Machine-learning estimates, not calculations

When Pm-3m Rb3AuO(100) on Pnma MoO3(100) is calculated with ML-r2SCAN+rVV10, the ideal work of separation (W_sep) is 0.97 J/m2.
When R-3m Bi2GeTe4(0001) on R-3m RbSmO2(0001) is calculated with ML-r2SCAN+rVV10, the ideal work of separation (W_sep) is 0.31 J/m2.
We ran ML-r2SCAN+rVV10 on CuAl2(110) grown on TaO2(100) and found that its ideal work of separation (W_sep) is 1.66 J/m2.
When TiN(001) bonded to rock salt-type NaF(110) is calculated with ML-r2SCAN+rVV10 (remark: this method failed a lab check: a work of adhesion's change between two substrates), the separation work is 0.72 J/m2.